A fitted model's guesses for materials that may not exist (not calculations)

## BePd on Si(001), with segregated Mg
ML-r2SCAN with HSE06 band edges results
remark: this method failed a lab check
electron barrier: 0.52 eV